# Approximate values from a learned model for possibly hypothetical materials

Task: estimate the ML-r²SCAN result for ZnCoCa in Cm, No. 8.
Answer: √⟨v_F²⟩ 4.05 ×10⁵ m/s